# Predictions of a model fitted to DFT for real and hypothetical materials

We ran ML-DFT (r2SCAN) on amorphous SiO$_{2}$/HfO$_{2}$ with a mixed-oxide dipole layer (75% Nd, 25% Ge) (remark: a learned potential made the glass; this method failed a lab check; the HfO2 is largely crystalline) and found that its threshold shift is -0.46 V.